Estimates for ideal, clean interfaces

{"formula": "NiSb(10-10) with a TbZn(100) overlayer", "xc": "estimated r2SCAN+rVV10", "interfacial work of separation [J m⁻²]": 2.6}